These calculated values have been blurred a little, so none is exact.

Applied to Zn on Sn's site next to a vacancy of O in rutile SnO2 (P42/mnm), approximate HSE06 gives the (0/1+) CTL below the CBM as about 1.97 eV.
Approximate r²SCAN+rVV10 with HSE06 band edges | the 2D heterostructure SnS2/MoTe2 (remark: unreliable, as it has next to no gap) | conduction band offset E_c(SnS2) − E_c(MoTe2) | -0.7 eV
Evaluating the n-SBH for a NbSi2 contact to Ga2AsSb(001) (remark: this method failed a lab check: a barrier's change between two contacts on one III–V crystal; this method failed a lab check: a barrier's change between two nitrides or other such compounds on Si or Ge) with approximate r²SCAN with HSE06 band edges gives about 0.27 eV.
The approximate r²SCAN value of the upper bound on the migration barrier in the (2 0 -1) plane for diffusion of interstitial beryllium in β-Ga2O3 (+2 charge state) is about 1.6 eV.
In the case of fluorine in an interstitial position paired with a silicon vacancy in zinc-blende SiGe (ordered alloy structure) (remark: v_Si–F_i(0) can rearrange into a lower defect; F_i can rearrange into a lower defect), the complex binding energy (neutral pair from neutral constituents, positive if bound) from approximate HSE06 is 2.31 eV.
The predicted metastable (5+/6+) CTL above the VBM for substitutional carbon on the oxygen site paired with substitutional carbon on the oxygen site in β-Ga2O3 (remark: C_O–C_O(+6) may not be converged; the host may rearrange around C_O–C_O(+6)), using approximate HSE06, is 0.7 eV.
